Rough figures, taken from calculations and perturbed at random

crystal & case & method & reaction energy gain for La_Hf(-1) + Sc_Hf(-1) → La_Hf–Sc_Hf(-2) [eV] \\
\hline
monoclinic HfO2 & La on Hf's site next to Sc on Hf's site & approximate HSE06 & 0.31 \\